# Predictions of a model fitted to DFT

Crystal & Space group & Case & Functional & Remark & Result \\
\hline
Cs2NaScF6 & Fm-3m & Gd on Na's site & ML-r2SCAN with HSE06 band edges & further charges may be stable; 4f levels left out & (0/1-) charge transition level above the VBM 8.3 eV \\
hexagonal MoTe$_{2}$(0001) with a D8m V$_{5}$Si$_{3}$(110) overlayer & - & - & ML-r2SCAN+rVV10 & this method failed a lab check & ideal work of separation 1.3 J/m^2 \\